Estimated by a model fitted to DFT

HfZrO4 [Pc], substitutional Ti on the Hf site with Cu occupying one Zr site as its nearest neighbour, an ordered alloy by surrogate HSE06 -> binding energy (positive if they attract) (Cu_Zr(-2) + Ti_Hf(0) → Cu_Zr–Ti_Hf(-2)) 0.33 eV
wurtzite BeO, Ca on Be's site next to Te on O's site by ML-HSE06 (remark: shallow levels aren't counted) -> E(0/-2) − E_VBM 8.45 eV
zinc-blende InP [F-43m], Be_In-F_i complex by estimated HSE06 -> binding energy evaluated at mid-gap 0.2 eV
monoclinic Ga2O3, extra, interstitial oxygen atom beside a Sc_Ga substitution by surrogate HSE06 (remark: shallow levels aren't counted) -> distance of the 0/-2 level below the conduction band 1.14 eV
diamond cubic Si, 1NN complex of the Li_i defect with Na at an interstitial site by ML-predicted HSE06 -> complex binding energy, Li_i(+1) + Na_i(+1) + 2 e⁻ → Li_i–Na_i(0) 0 eV
bulk 2H-MoS2, O_S substitution next to a Cu_i interstitial by ML-estimated HSE06 -> binding energy in the neutral charge state 0.23 eV
zinc-blende SiGe [F-43m], Li on Ge's site next to O on Si's site, an ordered alloy by ML-estimated HSE06 (remark: shallow levels aren't counted) -> -1/-2 charge-state transition energy above the VBM 1.05 eV
B4 ZnO, first-neighbour pair formed by C at a site normally held by O and Ag on the Zn sublattice by estimated HSE06 (remark: shallow levels aren't counted) -> E(+5/+3) − E_VBM 0.19 eV
wurtzite GaN [P63mc], Ba in place of one Ga atom beside an Al atom occupying a Ga site by ML-estimated HSE06 (remark: shallow levels aren't counted) -> 0/-1 level relative to the VBM 1.05 eV
monoclinic HfO2 [P21/c], C on Hf's site next to interstitial Li by ML-estimated HSE06 (remark: shallow levels aren't counted) -> transition level above valence band (-1/-3) 4.59 eV
C [Fd-3m], O_C-N_i pair by estimated HSE06 -> equilibrium binding energy at the conduction band's bottom 2.52 eV
cubic BAs [F-43m], Nb_B-V_As pair by ML-estimated HSE06 (remark: shallow levels aren't counted) -> charge transition level (+1/0) below the conduction band minimum 1.04 eV
CaF2 [Fm-3m], migration of interstitial gallium, fluorite-type, charge +3 by surrogate HSE06 -> energy barrier for diffusion (excluding formation) 1.85 eV
4H-SiC, nearest-neighbour pair of Al occupying one C site and a single Na interstitial by estimated HSE06 -> binding energy of the pair in charge state +2 0.15 eV
In0.5Ga0.5As, with In and Ga in alternate (001) planes (the real alloy is mostly random), nearest-neighbour pair of a single C interstitial and the Y_In substitutional defect by ML-predicted HSE06 -> neutral complex dissociation energy 0.34 eV
bixbyite In2O3, Nb at an In site next to the In vacancy by ML-predicted HSE06 (remark: shallow levels aren't counted) -> position of the +3/+2 level above the VBM 0.14 eV
rock-salt MgO, As on O's site next to Re on Mg's site by ML-predicted HSE06 (remark: shallow levels aren't counted) -> transition level for -1/-2 relative to the VBM 6.34 eV
Cu2O [Pn-3m], nearest-neighbor pair of a H interstitial and Te in place of one O atom by ML-HSE06 -> complex binding energy, Te_O(0) + H_i(0) → Te_O–H_i(0) 0.12 eV
α-Al2O3, interstitial Na beside the O vacancy by surrogate HSE06 (remark: shallow levels aren't counted) -> location of ε(-1/-3) above the valence band edge 8.02 eV
quartz-type GeO2, +3 state of interstitially diffusing Lu by surrogate r2SCAN -> diffusion barrier 0.62 eV
α-quartz SiO2, Be_Si-Zr_Si complex by surrogate HSE06 -> complex binding energy, Be_Si(-2) + Zr_Si(0) → Be_Si–Zr_Si(-2) 0.27 eV
wurtzite AlN, complex of arsenic substituting for nitrogen and yttrium on the aluminum site by surrogate HSE06 -> pair binding energy (As_N(+3) + Y_Al(0) → As_N–Y_Al(+3)) 0.81 eV
romarchite (SnO), Ga_Sn-Mg_Sn complex by surrogate HSE06 -> neutral-state association energy 0.1 eV
monoclinic ZrO2, Ca substituting for Zr in the first coordination shell of the P-on-O substitution by ML-predicted HSE06 -> binding energy (Fermi level at mid-gap) 1.51 eV
rhombohedral LaAlO3 [R-3c], Sr_La-C_i complex by ML-estimated HSE06 -> charge-conserving binding energy for Sr_La(-1) + C_i(+4) → Sr_La–C_i(+3) 1.03 eV
Ni [Fm-3m], S migration by the vacancy mechanism, fcc, on Ni's site, paired with a vacancy of Ni by surrogate r2SCAN -> energy barrier for diffusion (excluding formation) 1.08 eV
hexagonal La2O3, Cd_La-Ga_O complex by ML-HSE06 (remark: shallow levels aren't counted) -> transition level above valence band (+5/+4) 0.21 eV
crystalline InGaZnO4, with Ga and Zn ordered in rows, As on Zn's site next to a vacancy of In by ML-estimated HSE06 (remark: shallow levels aren't counted) -> energy of the +1/0 transition below the conduction band bottom 2.17 eV
zircon, ZrSiO4, mobile interstitial S [-2] by estimated r2SCAN -> migration enthalpy 0.34 eV
zinc-blende AlAs [F-43m], As vacancy adjacent to the Cl-on-As substitution by surrogate HSE06 (remark: shallow levels aren't counted) -> 0/-1 level below the conduction band minimum 0.33 eV
rutile SnO2, complex of substitutional lutetium on the tin sublattice and a Sc_Sn substitution by surrogate HSE06 -> binding energy (positive if they attract) (between neutral defects) 0.84 eV
c-BN, complex of Se substituting for N and an extra, interstitial Na atom by surrogate HSE06 (remark: shallow levels aren't counted) -> transition level for +1/0 relative to the VBM 5.05 eV